Estimates from a network trained on simulations (not first-principles results)

Task: estimate the ML-r2SCAN+rVV10 result for Ba2Li2SbAs [P-6m2].
Answer: mean electron effective mass 0.45 electron masses